Learned estimates of DFT results for real and hypothetical materials:

[ML-r²SCAN] Mo7Se20 in P3: hole eff. mass = 4.4 mₑ
[ML-r2SCAN+rVV10] K₂CdZnAs₂ in Ibam: hole eff. mass = 0.60 mₑ
[ML-r²SCAN] Ca₄Ni₃O₁₀ in C2/m: hole eff. mass = 4.4 mₑ
[ML-r²SCAN] Bi2GaO4F in P4/mmm: hole eff. mass = 1.13 mₑ
[ML-r2SCAN+U] Cr₂Co₃BiAs₃O₁₅ in Amm2: hole eff. mass = 10.9 mₑ
[ML-r2SCAN+rVV10] RbOsH2Cl8 in P-1: hole eff. mass = 6.4 mₑ
[ML-r2SCAN+U] Cs₅V₂Ru₂O₁₀ in P2: hole eff. mass = 12.0 mₑ
[ML-r2SCAN+rVV10] CsLi₂BS₃ in Pnma: hole eff. mass = 1.88 mₑ
[ML-r²SCAN] CaTiO₃ (calcium titanate) in Pnma: hole eff. mass = 2.97 mₑ
[ML-r2SCAN+rVV10] CsAgBrCl in Cmcm: hole eff. mass = 1.14 mₑ
[ML-r2SCAN+rVV10] C8H8Br2O in P21: hole eff. mass = 6.8 mₑ
[ML-r2SCAN+U+rVV10] CuSr5I12 in C2/m: hole eff. mass = 4.2 mₑ
[ML-r²SCAN] Ac(OH)2I in P21/m: hole eff. mass = 1.08 mₑ
[ML-r²SCAN] TiWFe₄BeSi in I4₁md: hole eff. mass = 0.80 mₑ
[ML-r²SCAN] BaGeF₆ (barium hexafluorogermanate) in R-3: hole eff. mass = 9.4 mₑ
[ML-r2SCAN+U+rVV10] Na₂MnCuBr₃Cl₃ in P2₁/m: hole eff. mass = 2.32 mₑ
[ML-r²SCAN] Hf₅W₃O₁₉ in P-1: hole eff. mass = 4.9 mₑ
[ML-r²SCAN] Na2Ca3Si3O10 in C2/c: hole eff. mass = 7.7 mₑ
[ML-r²SCAN] Rb₂MnPd₂O₆ in C2/m: hole eff. mass = 8.8 mₑ
[ML-r²SCAN] Fe₃Al₇N₁₀ in R3m: hole eff. mass = 3.18 mₑ
[ML-r2SCAN+rVV10] Cd(SH)I in Pmn2₁: hole eff. mass = 0.95 mₑ
[ML-r2SCAN+rVV10, without spin-orbit coupling, averaged at 300 K, over all directions] AgZnGaS3 in C2221: mean hole effective mass mh* = 1.14 mₑ
[ML-r2SCAN+U] Ba₂V₅O₉ in Pmm2: hole eff. mass = 2.88 mₑ
[ML-r2SCAN+rVV10] NaKGaBr₃ in P2₁/m: hole eff. mass = 3.7 mₑ
[ML-r²SCAN] BaSrZn₈O₁₀ in C2/c: hole eff. mass = 2.42 mₑ
[ML-r2SCAN+rVV10] RbF (rubidium fluoride) in Pbcm: hole eff. mass = 6.3 mₑ
[ML-r²SCAN] K₃LuV₂O₈ in P2₁/m: hole eff. mass = 7.8 mₑ
[ML-r2SCAN+rVV10] C₁₀H₁₄TiN₄O₈ in P-1: hole eff. mass = 9.8 mₑ
[ML-r²SCAN] CdSO3 in Ama2: hole eff. mass = 2.19 mₑ
[ML-r2SCAN+rVV10] C₇F₉HfO₃ in C2/m: hole eff. mass = 6.9 mₑ
[ML-r²SCAN] Ba₅Sc₇Ge₂N₁₃ in Fm-3m: hole eff. mass = 1.15 mₑ
[ML-r²SCAN] Y₂Sc₆Te₉Se₃ in P2₁: hole eff. mass = 0.39 mₑ